A fitted model's guesses for real and hypothetical materials (not simulated directly)

We ran ML-r²SCAN+rVV10 with HSE06 band edges on C on Te's site in Au2ZnSiTe4 (I-42m) (remark: further charges may be stable) and found that its transition level ε(0/1-) measured from the VBM is 0.08 eV. We ran ML-HSE on Cs2AgKCl4 (No. 10) and found that its estimated bandgap is 4.63 eV. When CaV5SnGe2 (Cmcm) is calculated with ML-r²SCAN, the shear modulus is 55 GPa. When I4/mmm RbAgO(100) on P42/mnm NiF2(100) is calculated with ML-r²SCAN+rVV10 with HSE06 band edges, the VBM of the film relative to the substrate is 3.09 eV. We ran ML-r²SCAN+D3 on non-crystalline AsSbS (atomic ratio As:Sb:S = 11:19:70) (remark: a learned potential made the glass) and found that its estimated E_g excluding tail states is 1.64 eV. When non-crystalline Si27.2Hf4.5Li3.1O65.1 is calculated with ML-r²SCAN+rVV10 (remark: a learned potential made the glass), the mass density ρ_m is 3.05 g/cm³. We ran ML-DD-RSH-CAM on a nickel atom occupying a barium lattice site (Ni_Ba) in Ba2YSbO6 (No. 225) (remark: further charges may be stable) and found that its transition level ε(1+/0) measured from the VBM is 1.40 eV. When the Sb(0001)–monolayer WSe2 interface is calculated with ML-r²SCAN+rVV10 with HSE06 band edges (remark: this method failed a lab check), the E_c − E_F at the interface is 0.60 eV.